Estimated by a model fitted to DFT

crystal	theory	remark	work of interfacial separation [J/m²]
hexagonal Cd(0001)/anosovite-type Ta₃N₅(001) stack	ML-r2SCAN+rVV10	this method failed a lab check: work of separation	0.9
monoclinic CoGe(001)/cubic CsPbCl₃(100) stack	ML-r2SCAN+rVV10	this method failed a lab check: work of separation	1.3
orthorhombic NbB(111)/CsCl-type VTc(110) stack	ML-r2SCAN+rVV10	-	5.1
cubic ScAl₃(100)/stannite-type Ag₂ZnSnS₄(001) stack	ML-r2SCAN+rVV10	this method failed a lab check: work of separation	1.4
hexagonal Sr₃GaN₃(0001)/orthorhombic AgCuS(001) stack	ML-r2SCAN+rVV10	-	1.8
Fm-3m Pd(111) on P21/m HfSe3(001)	ML-r2SCAN+rVV10	this method failed a lab check: work of separation	1.5
P2/c ScNbO4(110) on I-42d SiO2(100)	ML-r2SCAN+rVV10	-	2.6
cubic HfN(100)/trigonal Ti₂O(10-10) stack	ML-r2SCAN+rVV10	-	3